Output of a DFT surrogate for known or invented materials (not first-principles results):

crystal & symmetry & case & theory & remark & result \\
\hline
In0.0625Al0.9375As0.3125P0.6875/AlAs0.75Sb0.25 on AlAs(001) & - & - & ML-HSE06 with spin–orbit coupling & this method failed a lab check & conduction band offset ΔE$_c$ (positive if lower in In$_{0.0625}$Al$_{0.9375}$As$_{0.3125}$P$_{0.6875}$) 0.22 eV \\
(10-11) Rb$_2$PbSe$_3$O$_{12}$ surface & #166 & - & ML-DFT-r2SCAN & - & ionization potential 6.07 eV \\
R-3 MnTiO3(10-14) on C2/m As2Te3(201) & - & - & ML-r²SCAN+rVV10 with HSE06 band edges & - & valence band offset ΔE$_v$ (positive if lower in As$_2$Te$_3$) -1.24 eV \\
LaGeF$_7$ & #11 & - & ML-DFT-r2SCAN & - & valence-band hole effective mass 9.7 m_0 \\
amorphous Ga$_{23}$Te$_{30}$S$_{47}$ & - & - & ML-r²SCAN+rVV10 & a learned potential made the glass & elastic modulus 26.8 GPa \\
(011) In$_2$Al surface & #62 & - & ML-RPBE & - & adsorption energy of atomic nitrogen at the GGA-RPBE level -0.04 eV \\
Cs$_3$NdSc$_2$Se$_6$ & #12 & - & ML-DFT-HSE06 & 4f levels left out & estimated E$_g$ 2.37 eV \\
RhPSe & #198 & - & ML-r²SCAN+rVV10 & - & bulk modulus B$_0$ 163 GPa \\
Ca$_2$PdZn$_4$Ge$_3$ & #115 & Ge–Zn exchange defect, charge: 0 & ML-DFT-r2SCAN & - & formation energy of a close antisite pair 0.04 eV \\
(111) Zn$_3$Bi surface & #221 & - & ML-RPBE & - & RPBE-calculated adsorption energy E$_{ads}$ for OH 0.15 eV \\
monolayer WSSe (Se side down) on TaN(100) & - & - & ML-r²SCAN+rVV10 with HSE06 band edges & this method failed a lab check & n-type Schottky barrier height 0.43 eV \\
(10-14) Ti$_8$O$_2$N$_3$ surface & #166 & - & ML-DFT-r2SCAN & - & work function φ 3.25 eV \\
RbOsO4F & C2/m, no. 12 & O_{F}, in the growth that favours it most & ML-r²SCAN with HSE06 band edges & further charges may be stable & formation energy with the Fermi level at midgap 1.51 eV \\
amorphous Bi21Si6Se73 & - & - & ML-r²SCAN+rVV10 & a learned potential made the glass & elastic modulus 17.1 GPa \\
Y$_6$SnBi$_2$Te$_3$ & #156 & - & ML-r²SCAN+rVV10 & - & estimated E$_g$ 0.00 eV \\
CaWO$_4$(112)–Pt$_3$Sn(111) interface & - & - & ML-r²SCAN+rVV10 & this method failed a lab check & interfacial cleavage energy 0.60 J/m2 \\